Approximate values: calculated results with some random noise added.

Approximate DFT-HSE06 | migration of the In interstitial in rutile tin dioxide (P4_2/mnm, q = +3) | ΔE_m ([0 0 1] direction) | about 0.36 eV
Q: What is the approximate DFT-r2SCAN migration barrier in all three dimensions for migration of the Ga_{Al}–Vac_{Al} pair in zincblende aluminum arsenide (F-43m, q = -3)? A: 1.84 eV.
The value we adopt for the approximate DFT-HSE06 ΔE_m ([0 1 0] direction) of migration of the Sc_{Al}–Vac_{Al} pair in θ-alumina (C2/m, q = -3) is about 2.51 eV.
System: migration of the N interstitial in anatase titanium dioxide (I4_1/amd, q = +3); functional: approximate DFT-HSE06; migration barrier in all three dimensions: about 2.32 eV.
Note that the approximate DFT-r2SCAN migration barrier in all three dimensions for Au migration by the interstitial mechanism in GaP (F-43m, zinc-blende, charge +1) is about 1.05 eV.
